According to ML-r²SCAN+U on a learned potential's paths, vacancy-mediated O self-diffusion in nickel chromate (NiCrO4) in P2/c (ion charge: -2, path: the easiest) has an activation energy for migration of 0.86 eV. At the ML-r²SCAN on a learned potential's paths level, vacancy-mediated N self-diffusion in Nb2N3 in Ia-3 (path: the easiest) shows an activation energy for migration of 1.94 eV.